In place of calculations or measurements, all entries below give a machine-learned model's estimate of what the named method would yield. Some random noise has been added.

For reference, the surrogate HSE06 full dissociation energy (cost of separating the cluster into a vacancy and individual dopants, all neutral) for a vacancy decorated with three Zn and one Mg on adjacent substitutional sites in Ge (Fd-3m) is 3.2 eV.
Using surrogate HSE06, we find that the interstitial trapping energy (energy before capture minus energy after, neutral charge states throughout) for the defect in Si (Fd-3m) made by adding Nb at an interstitial site to a complex of one vacancy and two S on adjoining lattice sites is 2.8 eV.
Using surrogate HSE06, we find that the association energy (energy released on pairing, with all species neutral) for the Hf interstitial directly beside Ru on the Si sublattice in SiGe (F-43m) is 1.83 eV.
The neutral-pair binding energy that surrogate HSE06 assigns to the Mn interstitial immediately neighbouring Sb substituting for Si in SiGe, ordered as zinc blende (the real alloy is random) is -0.1 eV.
For the defect in Ge made by adding a single B interstitial to a dopant-vacancy complex of composition CV, the attachment energy (one extra neutral interstitial joining a neutral cluster, positive if bound) at the surrogate HSE06 level of theory is 5.3 eV.
With surrogate HSE06, the interstitial-to-cluster binding energy for a complex of one vacancy and one Sb on adjoining lattice sites in silicon after capturing a single vanadium interstitial (remark: all defects neutral) is 2.7 eV.
[surrogate HSE06] The binding energy for an extra vanadium atom between lattice sites adjacent to a substitutional Y atom in germanium (remark: all defects neutral) is 2.04 eV.
System: the defect in germanium made by adding interstitial B to the vacancy-dopant cluster B3V (remark: all defects neutral); functional: surrogate HSE06; interstitial-to-cluster binding energy: 4.5 eV.
